| Compound | Symmetry | Case | Functional | Result |
|---|---|---|---|---|
| Ir2RhLa4 | C2/m | rhodium interstitial migration, path: the easiest | ML-r2SCAN on a learned potential's paths | migration barrier 0.74 eV |
| CaSiAs2(213) | I-42d | - | ML-r²SCAN | ionization potential 4.47 eV |